# Surrogate-model predictions for possibly hypothetical materials

With ML-r2SCAN+rVV10 and r2SCAN, we obtain for Ga7S10 [R32] a maximum thickness-shear-mode (TSM) coupling coefficient k² of 0.1 %.
With ML-r2SCAN+rVV10 and r2SCAN, we obtain for CaHgSiSe4 [Ama2] a maximum thickness-shear-mode (TSM) coupling coefficient k² of 5.7 %.